Estimated by a model fitted to DFT

1. Cu(110) deposited on Bi(011̄2): ML-predicted r2SCAN+rVV10 work of separation 1.72 J/m2
2. Gd₂Ti₂O₇(100) deposited on Y₃TaO₇(010): ML-predicted r2SCAN+rVV10 work of separation 1.36 J/m2
3. ZnSnO₃(112̄0) deposited on MgF₂(100): ML-predicted r2SCAN+rVV10 work of separation 2.08 J/m2
4. ilmenite-type CaSnO₃(101̄4) deposited on Ba₃As₂O₈(011̄2): ML-predicted r2SCAN+rVV10 work of separation 1.14 J/m2
5. Au(111) in contact with RuSi(110): ML-predicted r2SCAN+rVV10 (remark: this method has passed no lab check, and failed one on pairs that react) work of separation 2.43 J/m2
6. Nb₅N₆(101̄0) deposited on TiGa₃(001): ML-predicted r2SCAN+rVV10 work of separation 3.39 J/m2
7. SrMg(110) deposited on Ge(100): ML-predicted r2SCAN+rVV10 (remark: this method failed a lab check: work of separation) work of separation 2.12 J/m2
8. NbGa₃(101) deposited on Ag₂O(110): ML-predicted r2SCAN+rVV10 (remark: this method failed a lab check: work of separation) work of separation 2.79 J/m2